Estimated by a model fitted to DFT

Q: What does surrogate r²SCAN+rVV10 give for TiAl(101) on ZnTiO3(0001) (ilmenite structure) (remark: this method failed a lab check: a work of adhesion's change between two substrates)?
A: The W_sep is 1.76 J/m2.

Q: What does surrogate r²SCAN+rVV10 give for an In (101) coating on YVO4 (100) (zircon structure) (remark: this method failed a lab check: a work of adhesion's change between two substrates)?
A: The W_sep is 0.48 J/m2.

Task: estimate the surrogate r²SCAN+rVV10 result for WSi2 (001) deposited on BaF2 (111) (remark: this method failed a lab check: work of separation).
Answer: W_sep 0.75 J/m2

Task: estimate the surrogate r²SCAN+rVV10 result for Lu (10-11) deposited on LaNbO4 (110) (remark: this method failed a lab check: work of separation).
Answer: W_sep 1.85 J/m2

Q: What does surrogate r²SCAN+rVV10 give for ScN (100) deposited on KF (100)?
A: The W_sep is 0.33 J/m2.

Task: estimate the surrogate r²SCAN+rVV10 result for Fm-3m Ir(111) on P6/mmm FeSn(0001).
Answer: W_sep 5.3 J/m2

Q: What does surrogate r²SCAN+rVV10 give for R-3m Bi(01-12) on P-6m2 WC(10-10)?
A: The W_sep is 1.55 J/m2.

Task: estimate the surrogate r²SCAN+rVV10 result for Fm-3m Au(100) on I4/mmm In(110).
Answer: W_sep 2.15 J/m2

Q: What does surrogate r²SCAN+rVV10 give for KMgF3 (100) deposited on ZnGa2Se4 (001)?
A: The W_sep is 0.53 J/m2.

Q: What does surrogate r²SCAN+rVV10 give for KI (110) deposited on CdSiAs2 (110)?
A: The W_sep is 0.26 J/m2.

Task: estimate the surrogate r²SCAN+rVV10 result for Fe (110) deposited on Al (110).
Answer: W_sep 3.64 J/m2

Q: What does surrogate r²SCAN+rVV10 give for Ti3Se4 (10-10) deposited on Cs2PtCl6 (110) (remark: this method failed a lab check: work of separation)?
A: The W_sep is 1.17 J/m2.

Q: What does surrogate r²SCAN+rVV10 give for Fm-3m Rh(100) on P212121 Ag2GeO3(001) (remark: this method failed a lab check: work of separation)?
A: The W_sep is 2.57 J/m2.

Task: estimate the surrogate r²SCAN+rVV10 result for Lu (0001) deposited on ThN (100).
Answer: W_sep 2.23 J/m2

Task: estimate the surrogate r²SCAN+rVV10 result for PtGe2 (110) deposited on Zr (0001).
Answer: W_sep 3.37 J/m2

Task: estimate the surrogate r²SCAN+rVV10 result for PtSn2 (110) deposited on Sn (101).
Answer: W_sep 1.16 J/m2